According to ML-r2SCAN, Ba₆Sb₂O₁₁ in P1 has an effective mass of holes of 9.7 m0. According to ML-r2SCAN+rVV10, Pb₂ZnO₂Cl₂ in C2/m has an effective mass of holes of 1.33 m0. At the ML-r2SCAN+U+rVV10 level, MnFe₂Cl₈ in P2₁ shows an effective mass of holes of 14.6 m0. At the ML-r2SCAN+rVV10 level, C16H13F2NO in P21/m shows an effective mass of holes of 8.1 m0.